Surrogate-model predictions

Calculations on CaMg2N2 (0001)/Sr2NI (11-20) with ML-r2SCAN+rVV10 yield a W_sep of 0.55 J/m².

With ML-r2SCAN+rVV10, we obtain for Mo (100)/ferroelectric orthorhombic HfO2 (110) (remark: this method failed a lab check: work of separation) a W_sep of 2.28 J/m².

With ML-r2SCAN+rVV10, we obtain for ZrPtGe (100)/MgAu (110) a W_sep of 2.52 J/m².

With ML-r2SCAN+rVV10, we obtain for Sr(111) on CaWO4(112) (scheelite structure) (remark: this method failed a lab check: a work of adhesion's change between two substrates) a W_sep of 0.91 J/m².

With ML-r2SCAN+rVV10, we obtain for Au (111)/RbAgO (101) (remark: this method failed a lab check: work of separation) a W_sep of 0.57 J/m².

With ML-r2SCAN+rVV10, we obtain for Pt3Te4 (0001)/Y3Ge4 (001) a W_sep of 1.12 J/m².

Calculations on YSF (0001)/BaSnO3 (100) with ML-r2SCAN+rVV10 yield a W_sep of 1.64 J/m².

Calculations on P-3m1 ZrTe2(0001) on Fm-3m Tl2PtCl6(111) with ML-r2SCAN+rVV10 (remark: this method failed a lab check: work of separation) yield a W_sep of 0.28 J/m².

Calculations on Ti2AlN (0001)/hexagonal BN (0001) with ML-r2SCAN+rVV10 (remark: this method failed a lab check: work of separation) yield a W_sep of 0.9 J/m².

With ML-r2SCAN+rVV10, we obtain for Ba (110) on a lithiophosphate-type Li3PO4 (110) substrate (remark: this method failed a lab check: a work of adhesion's change between two substrates) a W_sep of 0.49 J/m².

With ML-r2SCAN+rVV10, we obtain for Ce(001) on SiO2(001) (α-cristobalite structure) (remark: this method failed a lab check: a work of adhesion's change between two substrates) a W_sep of 2.88 J/m².

With ML-r2SCAN+rVV10, we obtain for Zr2Si (101)/Hf2Ge (101) a W_sep of 3.85 J/m².

With ML-r2SCAN+rVV10, we obtain for ZrAl3 (101)/Pd (110) a W_sep of 5.18 J/m².

Calculations on CuAu3 (111)/TiSi2 (010) (Fddd) with ML-r2SCAN+rVV10 yield a W_sep of 2.81 J/m².

With ML-r2SCAN+rVV10, we obtain for hexagonal Co (10-10)/VB (010) a W_sep of 5.55 J/m².

With ML-r2SCAN+rVV10, we obtain for PdAs2 (110)/BaSnO3 (100) (remark: this method failed a lab check: work of separation) a W_sep of 0.98 J/m².

With ML-r2SCAN+rVV10, we obtain for cubic ZrO2 (111)/CaZn2As2 (0001) a W_sep of 0.57 J/m².

With ML-r2SCAN+rVV10, we obtain for P-421c Pd4S(001) on Fm-3m Au(111) a W_sep of 2.75 J/m².

Calculations on Pd2Si (10-10)/SrZrN2 (10-14) with ML-r2SCAN+rVV10 (remark: this method failed a lab check: work of separation) yield a W_sep of 2.25 J/m².

Calculations on NbIr (100)/RbF (100) with ML-r2SCAN+rVV10 (remark: this method failed a lab check: work of separation) yield a W_sep of 0.77 J/m².

Calculations on P63/mmc Co(0001) on P42/mnm MoO2(100) with ML-r2SCAN+rVV10 yield a W_sep of 1.75 J/m².

Calculations on Cmcm HfTe5(010) on I222 Ag2BaSnS4(010) with ML-r2SCAN+rVV10 (remark: this method failed a lab check: work of separation) yield a W_sep of 0.23 J/m².

Calculations on Pt (111) on a fluorite-type PbF2 (110) substrate with ML-r2SCAN+rVV10 (remark: this method failed a lab check: a work of adhesion's change between two substrates) yield a W_sep of 0.68 J/m².

Calculations on TaN (10-10) (P-6m2)/Sb2Se3 (100) with ML-r2SCAN+rVV10 (remark: this method failed a lab check: work of separation) yield a W_sep of 0.4 J/m².

With ML-r2SCAN+rVV10, we obtain for HfO2 (010) (Pbca)/SrCl2 (110) a W_sep of 0.91 J/m².

Calculations on Fm-3m NaCl(110) on R-3 CaSnO3(10-14) with ML-r2SCAN+rVV10 yield a W_sep of 0.77 J/m².

Calculations on Sc3InN (110)/MgF2 (110) with ML-r2SCAN+rVV10 (remark: this method failed a lab check: work of separation) yield a W_sep of 1.11 J/m².

Calculations on MgSe (100)/SnTe (100) with ML-r2SCAN+rVV10 yield a W_sep of 0.34 J/m².

With ML-r2SCAN+rVV10, we obtain for Ac (110)/Zr3AlN (010) a W_sep of 2.1 J/m².

With ML-r2SCAN+rVV10, we obtain for LiGa (111)/Hf (0001) a W_sep of 2.08 J/m².

With ML-r2SCAN+rVV10, we obtain for cubic La (100)/Sr2Sn (001) (remark: this method failed a lab check: work of separation) a W_sep of 1.08 J/m².

Calculations on TaNi2 (110)/NdS (100) with ML-r2SCAN+rVV10 yield a W_sep of 2.17 J/m².